Output of a DFT surrogate for known or invented materials:

ML-r2SCAN meta-GGA run on CoF₄Sn [I4/mcm], (112) surface plane, from the bulk band edges finished: ionization potential = 6.18 eV
ML-HSE06 hybrid DFT run on Lu2S3 [Pbca], (001) surface, from the bulk band edges finished: ionization potential = 6.56 eV
ML-HSE06 hybrid DFT run on Mg2MnF6 [P42/mnm], (001) surface, from the bulk band edges finished: ionization potential = 6.78 eV
ML-r²SCAN+U run on Sr4AlMoO8 [Cmmm], (110) surface, from the bulk band edges finished: ionization potential = 2.68 eV
ML-r2SCAN meta-GGA run on Ga₂GeTe [I-42d], (211) surface plane, from the bulk band edges finished: ionization potential = 4.72 eV
ML-r2SCAN meta-GGA run on BaCd₂S₃ [Cmc2₁], (110) surface plane, from the bulk band edges finished: ionization potential = 5.45 eV
ML-r²SCAN+rVV10 run on As₂Ca [I4₁22], (100) surface plane, from the bulk band edges finished: ionization potential = 4.22 eV
ML-HSE06 hybrid DFT run on Ce3AlVS7 [P63], (10-12) surface, from the bulk band edges finished: ionization potential = 5.28 eV
ML-HSE06 hybrid DFT run on AsNp₃S₆ [Pmc2₁], (010) surface plane, from the bulk band edges finished: ionization potential = 5.69 eV
ML-HSE06 hybrid DFT run on Ag₂GeHfO₅ [Pnma], (210) surface plane, from the bulk band edges finished: ionization potential = 6.82 eV
ML-HSE06 hybrid DFT run on AlSe₄SrTm [P4/nbm], (101) surface plane, from the bulk band edges (remark: 4f levels left out) finished: ionization potential = 6.19 eV
ML-r2SCAN meta-GGA run on GeO₃Zn₂ [Pmm2], (100) surface plane, from the bulk band edges finished: ionization potential = 5.52 eV
ML-HSE06 hybrid DFT run on As₂Se₆Sn₂ [P2₁/c], (001) surface plane, from the bulk band edges finished: ionization potential = 5.41 eV
ML-r²SCAN+rVV10 run on Mo₂S₉ [P-1], (1-11) surface plane, from the bulk band edges finished: ionization potential = 5.32 eV
ML-r²SCAN+U+rVV10 run on I₉Tl₃Y₂ [P6₃/mmc], (10-10) surface plane, from the bulk band edges finished: ionization potential = 6.11 eV
ML-HSE06 hybrid DFT run on Li2V3Se4 [P-3m1], (01-15) surface, from the bulk band edges finished: ionization potential = 4.78 eV
ML-r²SCAN+U+rVV10 run on Ta2BF12 [P-1], (01-1) surface, from the bulk band edges finished: ionization potential = 6.30 eV
ML-r2SCAN meta-GGA run on ErLaS₃ [Pnma], (101) surface plane, from the bulk band edges (remark: 4f levels left out) finished: ionization potential = 5.76 eV
ML-r2SCAN meta-GGA run on La₂NaO₆Rh [P2₁/c], (11-3) surface plane, from the bulk band edges finished: ionization potential = 4.90 eV
ML-r²SCAN+rVV10 run on NaIn2AsS2 [P1], (110) surface, from the bulk band edges finished: ionization potential = 5.42 eV
ML-r2SCAN meta-GGA run on FeH₆MgRb₂ [P-3m1], (0001) surface plane, from the bulk band edges finished: ionization potential = 2.59 eV
ML-HSE06 hybrid DFT run on AuBrK₄O [Cmcm], (110) surface plane, from the bulk band edges finished: ionization potential = 2.70 eV
ML-HSE06 hybrid DFT run on La₂O₅Sn [Pccn], (011) surface plane, from the bulk band edges finished: ionization potential = 6.34 eV
ML-r²SCAN+U run on FeMnO₆Y₂ [P-1], (010) surface plane, from the bulk band edges finished: ionization potential = 4.80 eV
ML-HSE06 hybrid DFT run on BeS [Pnma], (021) surface, from the bulk band edges finished: ionization potential = 7.08 eV
ML-r2SCAN meta-GGA run on GeO₃Zn [P1], (321) surface plane, from the bulk band edges finished: ionization potential = 7.88 eV
ML-HSE06 hybrid DFT run on Li₂O₉Pt₂Ti₂ [I-4m2], (001) surface plane, from the bulk band edges finished: ionization potential = 6.58 eV
ML-HSE06 hybrid DFT run on F₆NiSn [R-3], (01-12) surface plane, from the bulk band edges finished: ionization potential = 10.64 eV
ML-r2SCAN meta-GGA run on AlBiO₆Sr₂ [Fm-3m], (111) surface plane, from the bulk band edges finished: ionization potential = 4.96 eV
ML-HSE06 hybrid DFT run on FeNa₂Se₂ [Ibam], (121) surface plane, from the bulk band edges finished: ionization potential = 4.58 eV
ML-r2SCAN meta-GGA run on Ac₂Bi₃O₆PS₄ [C2/c], (11-3) surface plane, from the bulk band edges finished: ionization potential = 5.38 eV
ML-r2SCAN meta-GGA run on KPtF6 [P-1], (112) surface, from the bulk band edges finished: ionization potential = 8.27 eV